# Machine-learning estimates for possibly hypothetical materials (not first-principles results)

Compound  Space group  Functional  Remark  Result
V9Zn8Sn4Ir intermetallic  P3m1  ML-DFT (r2SCAN)  -  intraband plasma frequency 1.5 eV
a-(Ta2O5)0.242(SiO2)0.46(ZrO2)0.161(TiO2)0.137  -  ML-r2SCAN with HSE06's shift  a learned potential made the glass; this method failed a lab check  estimated Tauc optical gap 4.7 eV
amorphous Hf57Si21Al14Ti8 oxide  -  ML-r2SCAN+rVV10  a learned potential made the glass  formation energy per atom (E_form) -3.5 eV per atom
CsCl-type PrMg(100)/orthorhombic FeP2(010)  -  ML-r2SCAN+rVV10 with HSE06 band edges  this method failed a lab check; 4f levels left out  n-type SBH 0.5 eV
rhombohedral Sr2NBr(0001)/rhombohedral SrCN2(11-20) interface  -  ML-r2SCAN+rVV10  this method failed a lab check  separation work 0.3 J/m²
zirconium nitride (ZrN)  Fm-3m  ML-revTPSS  -  ΔE_f -1.9 eV per atom
cubic CoSi2(111)/orthorhombic CaSO4(010)  -  ML-r2SCAN+rVV10 with HSE06 band edges  this method failed a lab check  n-type SBH 3.9 eV
bismuth gallium oxide (BiGaO3)  P6_3cm  ML-PBE0  -  ε(0) 24
a-Co70Nb23O7  -  ML-DFT (r2SCAN)  a learned potential made the glass  formation energy per atom (E_form) -0.1 eV per atom
GaAsP (87.5% P)–AlAsP (87.5% P) heterointerface, pseudomorphic on AlAs0.5625P0.4375(001)  -  ML-HSE06 + SOC  this method failed a lab check  valence-band offset (GaAs0.125P0.875 minus AlAs0.125P0.875) 0.6 eV
KCrP2S7  C2  ML-r2SCAN and HSE06  -  high-frequency dielectric constant ε_∞ 4.6
barium strontium calcium oxide (BaSrCaO3)  Fm-3m  ML-DFT (r2SCAN)  -  estimated band gap 3.1 eV